These notes report only estimates from a machine-learned model of what the named methods would give, not calculations or measurements. Some random noise has been added.

The ML-predicted HSE06 data give the incremental binding energy (separate cluster and interstitial minus the combined complex, all neutral) for a single Zn interstitial trapped by the Al4V complex in Ge as about 2.0 eV.
The work of separation obtained with ML-predicted r2SCAN for Zn(0001) in contact with V-ended A15-type V3Si(111) across an interface containing B at 0.71 monolayer coverage (remark: not checked against measurements) is about 1.7 J/m2.
Question: For Rh(111)/Li2CO3(001) (zabuyelite structure) with 0.62 ML of Cl between film and substrate (remark: this method failed a lab check: a work of adhesion's change between two substrates), what is the relaxed interfacial work of separation in ML-predicted r2SCAN+rVV10? Answer: about 0.3 J/m2.
The value we adopt for the ML-predicted r2SCAN impurity-modified work of separation of WO3(010) (monoclinic tungsten trioxide structure) coated with Re(0001), with an amount of Al equivalent to 0.59 ML at the boundary (remark: not checked against measurements) is about 1.7 J/m².
ML-predicted r2SCAN+rVV10 predicts the relaxed separation energy per unit area for an interface holding 0.38 ML of O between Au(001) and aluminium diboride-type ScB2(10-11) (remark: this method has passed no lab check, and failed one on pairs that react) to be about 1.6 J/m².
In the ML-predicted HSE06 description of the complex formed when H at an interstitial site joins a cluster of four Ge substituted next to a vacancy in Si (Fd-3m), the trap binding energy (last interstitial only, all species neutral, positive if trapped) is about 2.3 eV.
The ML-predicted HSE06 result for the interstitial detachment energy (cost of moving the added interstitial far from the cluster, all species neutral) of a single C interstitial attached to a dopant-vacancy complex of composition S3V in germanium is about 1.58 eV.
Method: ML-predicted r2SCAN; property: bulk-to-interface transfer energy (dopant energy at the best interface site minus that in the semiconductor); structure: an extra Pt atom between lattice sites at the interface that Si(001) forms with Nb3Ge (remark: an idealized interface); value: -3.8 eV.
Result for an interstitial Pt atom at the Si(111) face beneath a layer of W5Si3 (remark: an idealized interface), ML-predicted r2SCAN level, bulk-to-interface segregation energy: -2.37 eV.
The pair stabilization energy (energy saved by combining two neutral defects into a neutral complex) that ML-predicted HSE06 assigns to the V_Al defect as a nearest neighbour of Pd at a site normally held by Al in Al2O3 (R-3c) is 2.1 eV.
If ML-predicted HSE06 is used for an interstitial F atom trapped by a complex of one vacancy and four P on adjoining lattice sites in germanium (remark: all defects neutral), the resulting incremental interstitial binding energy is 1.22 eV.
The short answer is that the ML-predicted r2SCAN dopant segregation energy for interstitial Zn at the interface of CoSi on SiGe(001) (remark: an idealized interface) is -2.5 eV.
We report the ML-predicted HSE06 cumulative binding energy for the vacancy-dopant cluster PS3V in Si (remark: all defects neutral) as 9.58 eV.
Density functional theory with ML-predicted r2SCAN puts the interface segregation energy for the Te-on-Si substitution at the interface of Si(001) with an overlayer of HfB2 (remark: an idealized interface) at about -2.5 eV.
Applied to Cd(0001) in contact with molybdenum disilicide-type MoSi2(110) across an interface containing Zr at a coverage of 1/4 ML (remark: this method has passed no lab check, and failed one on pairs that react), ML-predicted r2SCAN+rVV10 gives the relaxed separation work (lower of the values for leaving the impurity on the film or on the substrate) as 2.10 J/m².
